ML-r2SCAN with hybrid band edges predicts that an a-Sc$_{0.7}$B$_{0.3}$N gate dielectric on Ga$_{2}$AsP (remark: a learned potential made the glass; this method failed a lab check) has a conduction band offset (Sc$_{0.7}$B$_{0.3}$N$_{1}$ relative to Ga$_{2}$AsP) of 0.62 eV. ML-DD-RSH-CAM gives La on Sr's site in SrZnF4 (space group I41/a) (remark: further charges may be stable) a (+/0) level relative to the valence band maximum of 8.97 eV. ML-r2SCAN+rVV10 predicts that ZrCo$_{7}$Bi$_{7}$Se$_{9}$ (space group No. 219) has a bulk elastic modulus of 84 GPa. ML-r2SCAN gives PdCu3 on AlGaN2(0001) an interface energy of 1.48 J/m². ML-r2SCAN+rVV10 with HSE06 band edges gives hexagonal MoS$_{2}$ (0001) deposited on orthorhombic LaYO$_{3}$ (100) a hole barrier from MoS$_{2}$ into LaYO$_{3}$ of 0.84 eV. ML-r2SCAN+rVV10 predicts that Sr$_{5}$Ga$_{2}$Se$_{4}$O$_{4}$ (space group No. 43) has a predicted E$_{gap}$ of 2.85 eV. ML-vdW-DF-cx gives BiIn$_{3}$Te$_{2}$ (space group No. 139) a predicted E$_{gap}$ of 0.00 eV. ML-r2SCAN predicts that a (211)-oriented surface of Tb$_{16}$ZnP$_{15}$ (space group No. 229) has a surface formation energy of 1.22 J/m². ML-r2SCAN predicts that BiMoO$_{4}$Cl (space group No. 14) has an effective mass of holes of 2.03 m_0. ML-r2SCAN+rVV10 with HSE06 band edges predicts that Cu (111) in contact with PbO (001) has a Schottky barrier height for electrons of 0.68 eV. ML-r2SCAN+rVV10 with HSE06 band edges gives Ca on Na's site in Na2CaZnAs2 (space group C2/m) (in the growth that favours it most) (remark: further charges may be stable) a formation energy (E$_{F}$ = E$_{g}$/2) of 0.51 eV. ML-r2SCAN predicts that a (0001)-oriented surface of Pm$_{8}$ZnHg$_{3}$Se$_{4}$ (space group No. 146) has an electron work function of 3.38 eV. ML-r2SCAN predicts that Pd$_{2}$AgZn (space group No. 2) has a bulk elastic modulus of 143 GPa. ML-r2SCAN predicts that YInMoO6 (space group P-31c) has an electron effective mass m* of 1.04 m_0. an ML model of a learned potential predicts that amorphous As24Sb18S49Te9 has a mass density of 3.89 g/cm³. ML-r2SCAN+rVV10 gives Cu (111) in contact with Mo$_{2}$N (101) (remark: this method failed a lab check) a work of separation of 2.90 J/m².